Crystal & Space group & System & Theory & Remark & Result \\
\hline
triclinic Rb$_{4}$Sn$_{4}$H$_{3}$AuBr$_{24}$ & P1 & - & ML-r2SCAN+rVV10 & - & hole effective mass m$_{p}$* 7.0 mₑ \\
tetragonal Ag$_{2}$GaAlTe$_{4}$ & I$\bar{4}$ & nitrogen atom occupying a tellurium lattice site & ML-r2SCAN+rVV10 with HSE06 band edges & further charges may be stable & trap level E$_{t}$ − E$_{v}$ (0/-) 0.02 eV \\
SnO monolayer contacted by Pd(100) & - & - & ML-r2SCAN+rVV10 & - & energy per unit area to separate the interface into unrelaxed slabs 2.52 J/m^2 \\
CsOsC3O3Cl3 & P21/c & neutral O vacancy, O-rich & ML-r2SCAN meta-GGA & - & E$_{f}$ 4.36 eV \\
Hf2ScN2 & C2/m & - & ML-r2SCAN meta-GGA & - & estimated bandgap energy 0.00 eV \\
monoclinic AgBr$_{2}$H$_{12}$N$_{6}$S$_{8}$ & P2$_{1}$/c, #14 & - & ML-r2SCAN+rVV10 & - & average electron effective mass 5.3 mₑ \\
monolayer HfS2 on As(0001) & - & - & ML-r2SCAN+rVV10 with HSE06 band edges & this method failed a lab check & electron injection barrier 0.24 eV \\
L21 Ir$_{2}$MnGa & - & (Ir_Mn + Mn_Ir) defect complex, charge: 0 & ML-r2SCAN meta-GGA & - & formation energy of a close antisite pair 0.70 eV \\
ScPd$_{3}$(111) contact to Bi$_{2}$O$_{2}$Te(112) & - & - & ML-r2SCAN+rVV10 with HSE06 band edges & this method failed a lab check & electron injection barrier -0.52 eV \\
tetragonal Nd$_{2}$Ni$_{3}$CuBi$_{4}$ & P$\bar{4}$m2 & - & ML-r2SCAN meta-GGA & - & plasma frequency ω$_{p}$ 3.46 eV \\
orthorhombic CaZn$_{3}$Se$_{4}$ (120) & Pmn2$_{1}$ & - & ML-r2SCAN meta-GGA & - & surface energy σ 0.36 J/m^2 \\
HfTi2Si2 & R-3m & (01-15) surface & ML-r2SCAN+rVV10 & - & surface energy σ 2.05 J/m^2 \\
orthorhombic VNiIn$_{4}$ (010) & Cmcm & - & ML-r2SCAN meta-GGA & - & surface energy σ 0.86 J/m^2 \\
non-crystalline Zr$_{0.48}$Si$_{0.18}$Sc$_{0.18}$Al$_{0.16}$O$_{x}$ & - & - & ML-r2SCAN meta-GGA & a learned potential made the glass & energy of formation per atom -3.29 eV/atom \\
SrSnO$_{3}$/NaSbO$_{3}$ heterostructure on PbTiO$_{3}$(001) & - & - & an ML model of a dielectric-dependent hybrid+SOC & this method failed a lab check & conduction band offset (second layer relative to the first layer) -1.64 eV \\
Pt$_{3}$Sn(111)/spinel-type MgGa$_{2}$O$_{4}$(001) stack & - & - & ML-r2SCAN+rVV10 with HSE06 band edges & - & electron injection barrier 2.04 eV \\